Neural-network predictions for real and hypothetical materials (not simulated directly).

ML-r²SCAN run on ZnRhCa (Pnma), (013) surface finished: surface formation energy = 1.07 J m-2
ML-r2SCAN+rVV10 run on Nb(110) on Ta-ended TaN(0001) (tungsten carbide structure) (remark: this method failed a lab check) finished: work of separation (WoS) = 5.30 J m-2
ML-PBEsol run on Cu2CoSnTe4 (I-42m) finished: B_0 = 58 GPa
ML-r²SCAN run on Re on amorphous HfO2 (remark: a learned potential made the glass) finished: work of separation W_sep without relaxation = 2.69 J m-2
ML-r²SCAN run on Mg2K3SbO6 (C2/m), (110) surface finished: surface formation energy = 0.72 J m-2
ML-HSE06 run on Ti3Bi4O12 (I-43d), point defect Nb_Ti (remark: further charges may be stable) finished: (+1/0) thermodynamic transition level above the valence band edge = 3.65 eV
ML-r²SCAN run on TlSc2Te (P6_3/mmc) finished: rigidity modulus = 32.4 GPa
ML-r²SCAN run on Ni5Os (C2/m) finished: formation energy per atom = 0.10 eV per atom